Estimated by a model fitted to DFT

At the ML-r2SCAN+rVV10 level, Pnma GeS(001) on I41/amd In2S3(001) shows a work of separation of 0.24 J/m². According to ML-r2SCAN+rVV10, Fd-3m LuRh2(100) on Pnma TiSi(110) has a work of separation of 3.71 J/m². At the ML-r2SCAN+rVV10 level, R-3c InF3(01-12) on P6_3/mmc WSe2(0001) shows a work of separation of 0.31 J/m². According to ML-r2SCAN+rVV10, C2/m Hf2Te(100) on Pnma BiF3(010) (remark: this method failed a lab check: work of separation) has a work of separation of 1.31 J/m².